Estimates, from a fitted model

Columns: ML-estimated ionisation energy [eV]; ML-estimated Debye θ [K]; ML-estimated thermal conductivity κ [W/(m K)]; ML-estimated band gap [electron volts]
cesium dibromoiodide: 6.53 100 0.413 2.47